# Output of a DFT surrogate for known or invented materials

Compound & Space group & System & Functional & Remark & Result \\
\hline
a-Ge₀.₈B₀.₂O₁.₉–4H-SiC interface & - & - & ML-r2SCAN with hybrid band edges & a learned potential made the glass; this method failed a lab check & electron barrier from the semiconductor into the insulator 0.54 eV \\
Pt3Te4 on In2AsP(001) & - & - & ML-DFT-r2SCAN & - & interfacial energy 0.52 J/m2 \\
LiSrVF6 & Pmmm & - & ML-r2SCAN+U and HSE06 & - & static dielectric constant 7.6 \\
strontium cobalt tungstate & P2₁/c, no. 14 & - & ML-r2SCAN+U & - & estimated band-gap energy 2.75 eV \\
GaAs/In₀.₂₅Ga₀.₇₅As₀.₀₆₂₅P₀.₉₃₇₅ heterojunction, pseudomorphic on InP(110) & - & - & ML-HSE06 + SOC & this method failed a lab check & hole barrier from the first layer into the second layer 0.29 eV \\
SrGa2S4 & Cccm & (010) surface, from the bulk band edges & ML-DFT-HSE06 & - & ionization energy 5.01 eV \\
TiGe₂O₆(010) & Pmn2₁, no. 31 & - & ML-DFT-r2SCAN & - & surface energy 0.96 J/m2 \\
non-crystalline S₃₂As₂₉Ta₂₃Te₁₆ & - & - & ML-r2SCAN+D3 & a learned potential made the glass & estimated band gap excluding tail states 1.59 eV \\
non-crystalline Al₀.₅₃La₀.₄₇O₁.₅ & - & - & ML-r2SCAN with HSE06's shift & a learned potential made the glass; this method failed a lab check & estimated optical gap E_opt from Tauc extrapolation 5.70 eV \\
calcium magnesium iodide (Ca₂MgI₆) & P3̄m1, no. 164 & (0001) slab & ML-r2SCAN+rVV10 & - & ionization energy 6.82 eV \\
Mn2ZrSe4 & P4122 & - & ML-DFT-r2SCAN & - & effective mass of holes 0.85 m₀ \\
strontium vanadium oxide (Sr₄V₄O₁₁) & Cmmm, no. 65 & - & ML-DFT-r2SCAN & - & estimated band-gap energy 0.00 eV \\